ML-r2SCAN gives amorphous SiBaZrOxNy (Si:Ba:Zr = 85:9:6, O:N = 53:47) (remark: a learned potential made the glass) a static k value of 8.0.
ML-r2SCAN predicts that the Ni–Zn antisite pair in Ni3Zn in Pm-3m (charge: 0) has an antisite pair formation energy (nearby sites) of 0.25 eV.
ML-r²SCAN+rVV10 with HSE06 band edges predicts that the monoclinic Sb2AsS2(20-1)/orthorhombic BiVO4(010) interface has a valence band lineup (film measured from the substrate) of 3.17 eV.
ML-r²SCAN+rVV10 with HSE06 band edges gives the rock-salt KF(100)/tetragonal BiOCl(001) interface, coincidence cell 2 a valence band lineup (film measured from the substrate) of 0.42 eV.
ML-r²SCAN+rVV10 gives the (110) surface of Ca4GeS5 in I4 a γ_surf of 0.63 J m-2.
ML-r²SCAN+rVV10 with HSE06 band edges gives P63mc CdS(10-10) on R-3m RbLaO2(0001) a valence band lineup (film measured from the substrate) of -1.90 eV.
ML-r2SCAN gives SmAs5S14 in P-4m2 an average electron effective mass of 1.27 m₀.
an ML model of the study of a defect (r²SCAN+rVV10, against HSE06's band edges) predicts that interstitial H in ReTe2 in P-1 (remark: further charges may be stable) has a ΔHf of the defect at EF = E_VBM + Eg/2 in its most favorable growth limit of 1.48 eV.
an ML model of a dielectric-dependent hybrid with spin–orbit coupling predicts that the SrHfO3/SrSnO3 interface (substrate: Ba0.5Sr0.5HfO3(001)) (remark: this method failed a lab check) has a conduction band lineup (second layer measured from the first layer) of -2.53 eV.
ML-r2SCAN predicts that Cs2Mn3Co11As14 in Pmc21 has a predicted band-gap energy of 0.00 eV.
ML-r²SCAN+rVV10 gives tetragonal TeO2(100) on top of rhombohedral Sr2NBr(10-14) (remark: this method failed a lab check) a work of separation of 1.21 J m-2.
ML-HSE06 with spin–orbit coupling predicts that the Al0.1875Ga0.8125As0.5625P0.4375/In0.3125Ga0.6875P interface (substrate: Ge(110)) (remark: this method failed a lab check) has a conduction band lineup (second layer measured from the first layer) of -0.06 eV.
ML-r2SCAN predicts that the Ca4ZnCu(210) surface in F-43m has a γ_surf of 0.64 J m-2.
an ML model of a learned potential gives amorphous SiAlOxNy (Si:Al = 88:12, O:N = 64:36) a density (d) of 2.63 g/cm3.
ML-r2SCAN predicts that Ca2Ga5Rh5 in Immm has an electron-phonon resistivity at 300 K of 29.8 μΩ·cm.
ML-r²SCAN+rVV10 with HSE06 band edges predicts that a Mo(111) contact to monolayer PbI2 (remark: this method failed a lab check) has an n-type barrier height of -0.32 eV.